# A fitted model's guesses for known or invented materials

| Crystal | Functional | Electron barrier [eV] |
|---|---|---|
| Cd(0001)–SiO$_2$(110) (rutile structure) interface | ML-r²SCAN+rVV10 with HSE06 band edges | 2.51 |
| Au(001)–Mg-terminated KMgF$_3$(001) (cubic perovskite structure) interface | ML-r²SCAN+rVV10 with HSE06 band edges | 5.30 |
| Co(0001) on ZnF2(110) (rutile structure) | ML-r²SCAN+rVV10 with HSE06 band edges | 1.70 |
| Co(0001)–CaF$_2$(111) (fluorite structure) interface | ML-r²SCAN+rVV10 with HSE06 band edges | 3.79 |
| Sb(0001)–HfSiO$_4$(100) (zircon structure) interface | ML-r²SCAN+rVV10 with HSE06 band edges | 2.67 |
| Ni(111)–LiCl(110) (rock salt structure) interface | ML-r²SCAN+rVV10 with HSE06 band edges | 3.70 |
| Ga(010)–BaO(001) (rock salt structure) interface | ML-r²SCAN+rVV10 with HSE06 band edges | 1.33 |
| Zn(0001)–HfSiO$_4$(101) (zircon structure) interface | ML-r²SCAN+rVV10 with HSE06 band edges | 3.27 |
| Sb(0001) on CaCO3(10−14) (calcite structure) | ML-r²SCAN+rVV10 with HSE06 band edges | 4.00 |
| Pt$_3$Sn(111)–SrO(001) (rock salt structure) interface | ML-r²SCAN+rVV10 with HSE06 band edges | 2.58 |
| RuAl(110)–ZrSiO$_4$(101) (zircon structure) interface | ML-r²SCAN+rVV10 with HSE06 band edges | 2.77 |
| Rh(001)–MgSiN$_2$(100) (β-NaFeO2 structure) interface | ML-r²SCAN+rVV10 with HSE06 band edges | 3.45 |